monoclinic DyMg<sub>3</sub>Ga<sub>2</sub> (C2/m, No. 12) by ML-vdW-DF-cx => energy of formation -0.34 eV per atom
Ag(100)/monolayer HfS<sub>2</sub> contact by ML-r²SCAN+rVV10 with HSE06 band edges (remark: this method failed a lab check) => electron barrier 0.25 eV
rhombohedral TiMn<sub>2</sub>NiTe<sub>6</sub> (R-3m, No. 166) by ML-r2SCAN meta-GGA => bulk modulus 50.1 GPa
monoclinic Sr<sub>3</sub>GaSb<sub>3</sub> (P2<sub>1</sub>/c, No. 14) by ML-r²SCAN+rVV10 => energy of formation -1.05 eV per atom
orthorhombic CsRbHBr<sub>3</sub> (Cmcm, No. 63) by ML-r²SCAN+rVV10 => hole mass 3.8 m_e
trigonal LiGa<sub>16</sub>Cu<sub>40</sub>Ag<sub>7</sub> (P-3m1, No. 164) by ML-r2SCAN meta-GGA => plasma frequency 6.11 eV
Co4Te3MoO12 (P63), (11-20) surface, from the bulk band edges by ML-r²SCAN+U => ionization potential 6.23 eV
Ca<sub>0.5</sub>Pb<sub>0.5</sub>SnO<sub>3</sub>/LaScO<sub>3</sub> interface, strained to BaZr<sub>0.75</sub>Ti<sub>0.25</sub>O<sub>3</sub> (001) by an ML model of a dielectric-dependent hybrid + spin-orbit coupling (remark: this method failed a lab check) => electron barrier from the first layer into the second 2.36 eV
trigonal YCuSe<sub>2</sub> (P3m1, No. 156) by ML-r2SCAN meta-GGA (remark: without LO-TO splitting) => top optical phonon 222 cm⁻¹
AgRhSe2 (C2/m), Se migration by the vacancy mechanism, charge: -2, path: the easiest by ML-HSE06 on a learned potential's paths => migration barrier 1.17 eV
bilayer of CrSnSe<sub>3</sub> by ML-r²SCAN+rVV10 (remark: this method failed a lab check) => work of separation 0.331 J/m²
tetragonal MgGa<sub>2</sub>SiP<sub>4</sub> (I-42m, No. 121) by ML-HSE06 hybrid DFT => electronic permittivity 8.3